Estimated by a model fitted to DFT

- IrGe(001)/CrB4(101): estimated r2SCAN+rVV10 work of separation (WoS) 2.82 J m-2
- TiAl(101) on SnO2-ended BaSnO3(001) (cubic perovskite structure): estimated r2SCAN+rVV10 (remark: this method failed a lab check: a work of adhesion's change between two substrates) interfacial cleavage energy 3.13 J m-2
- GaSe(0001) (P63/mmc)/CaO(100): estimated r2SCAN+rVV10 work of separation (WoS) 0.36 J m-2
- HfGe2(010)/Sr2Sn(001): estimated r2SCAN+rVV10 (remark: this method failed a lab check: work of separation) work of separation (WoS) 1.5 J m-2